formula & functional & density [g/cm3] \\
\hline
melt-quenched amorphous Mg$_{24.4}$Si$_{13.9}$La$_{3.8}$O$_{57.9}$ & an ML model of a learned potential & 3.26 \\
melt-quenched amorphous Si$_{28.8}$Al$_{5.5}$O$_{65.8}$ & an ML model of a learned potential & 2.24 \\